# Machine-learning estimates (not calculations)

gallium arsenide (110) covered by chromium monoboride by ML-r2SCAN with HSE06 band edges (remark: this method failed a lab check) → ΦBn 0.41 eV
CuS in F-43m by ML-r2SCAN, from the Fermi surface → average plasma frequency ωp 6.13 eV